Surrogate-model predictions

Q: What does ML-r2SCAN give for Pt in interstitial configuration in the 0 charge state in cubic BN?
A: The rate-limiting migration barrier is 1.68 eV.

Task: estimate the ML-r2SCAN result for the 0 state of the Ti_Si–V_Si complex in SiC (space group P63mc) (4H).
Answer: rate-limiting migration barrier 5.16 eV

Task: estimate the ML-predicted r2SCAN result for Se migration by the interstitial mechanism in InP (space group F-43m) (zinc-blende, charge +2).
Answer: energy barrier for diffusion (excluding formation) 1.26 eV

Q: What does surrogate r2SCAN give for diffusing Bi interstitials carrying total charge +5 in quartz-type GeO2?
A: The rate-limiting migration barrier is 1.34 eV.